Surrogate-model predictions for possibly hypothetical materials.

Within ML-HSE06, ZnAsH [Pmc2₁, no. 26] is found to have a predicted band gap with SOC of 1.45 eV.
Within ML-r²SCAN+rVV10, Cs₂PtS₂ [Immm, no. 71] is found to have a predicted band gap with SOC of 1.43 eV.
Within ML-r2SCAN, LaAlHf₂O₇ [R3̄, no. 148] is found to have a predicted band gap with SOC of 4.87 eV.
Within ML-r²SCAN+U, Pt3HfO8 [P-1] is found to have a predicted band gap with SOC of 1.22 eV.
Within ML-HSE06, ordered Sr₀.₅Ca₀.₅Ga₄Te₃.₅Se₃.₅ [Pmn2₁, no. 31] is found to have a predicted band gap with SOC of 2.11 eV.
Within ML-r2SCAN, Ho₂ZrSe₂S₃ [Pna2₁, no. 33] (remark: 4f levels left out) is found to have a predicted band gap with SOC of 1.31 eV.
Ba₄ZrSb₃O₁₃ [R3m, no. 160] was studied in ML-r2SCAN, where its predicted band gap with SOC equals 0.04 eV.
BaPdTeO₆ [Cmc2₁, no. 36] was studied in ML-HSE06, where its predicted band gap with SOC equals 3.14 eV.
Within ML-r2SCAN, Ba₂Pt₄Ga₃Sn [P4̄m2, no. 115] is found to have a predicted band gap with SOC of 0.00 eV.
Li₂PdCl₆ [P3̄1m, no. 162] was studied in ML-r²SCAN+rVV10, where its predicted band gap with SOC equals 1.70 eV.
Ca3HfZn2Te7 [Fmmm] was studied in ML-r²SCAN+rVV10, where its predicted band gap with SOC equals 0.26 eV.
Mg18Al16Cr6Bi3Pd9 [P21/m] was studied in ML-r2SCAN, where its predicted band gap with SOC equals 0.00 eV.
Within ML-r2SCAN, NiPdB [P2₁/m, no. 11] is found to have a predicted band gap with SOC of 0.00 eV.
ZnMnS2 [P3m1] was studied in ML-r²SCAN+rVV10, where its predicted band gap with SOC equals 2.26 eV.
Y₂Pd₄AuSi₃ [P4̄m2, no. 115] was studied in ML-r2SCAN, where its predicted band gap with SOC equals 0.00 eV.
Within ML-r2SCAN, GdPdF₇ [P2₁/c, no. 14] is found to have a predicted band gap with SOC of 2.22 eV.